Rough figures, taken from calculations and perturbed at random

According to approximate HSE06 hybrid DFT, strontium replacing hafnium complexed with tantalum replacing hafnium (SrHf–TaHf) in baddeleyite-type hafnium oxide has a (3-/2-) charge transition level above the VBM of 6.01 eV.
According to approximate HSE06 hybrid DFT, magnesium replacing gallium complexed with fluorine at an interstitial site (Mg_Ga–F_i) in gallium nitride (GaN) (remark: Mg_Ga–F_i can rearrange into a lower defect) has a (2-/-) charge transition level above the VBM of 0.93 eV.
According to approximate HSE06 hybrid DFT, fluorine replacing oxygen complexed with a missing oxygen atom (FO–VO) in zircon-type hafnium silicate has a (+/3+) charge transition level above the VBM of 3.64 eV.
At the approximate HSE06 hybrid DFT level, nitrogen replacing oxygen complexed with titanium replacing zirconium (NO–TiZr) in baddeleyite (zirconia) shows a (2-/-) charge transition level above the VBM of 4.18 eV.
At the approximate HSE06 hybrid DFT level, Si on B's site next to a vacancy of N in BN (space group F-43m) shows a (2-/-) charge transition level above the VBM of 4.76 eV.
At the approximate HSE06 hybrid DFT level, germanium replacing silicon complexed with silicon on the nitrogen site (GeSi–SiN) in beta-silicon nitride (space group P6_3/m) (remark: Ge_Si–Si_N(+1) can rearrange into a lower defect; the host may rearrange around Ge_Si–Si_N(+1); Ge_Si–Si_N can rearrange into a lower defect) shows a (-/+) charge transition level above the VBM of 2.66 eV.
According to approximate HSE06 hybrid DFT, silicon replacing aluminum complexed with a missing aluminum atom (SiAl–VAl) in aluminum nitride (AlN) has a (2-/-) charge transition level above the VBM of 2.17 eV.
According to approximate HSE06 hybrid DFT, magnesium replacing aluminum (MgAl) in rhombohedral lanthanum aluminate (space group R-3c) has a (0/+) charge transition level above the VBM of 0.3 eV.